Task: estimate the ML-r2SCAN result for the (201) surface of Ca2TiO4 in Cmmm (from the bulk band edges).
Answer: ionisation energy 5.31 eV

Task: estimate the ML-HSE06 result for the (110) facet of Fe1 K1 O2 in I-42d (from the bulk band edges).
Answer: ionisation energy 5.91 eV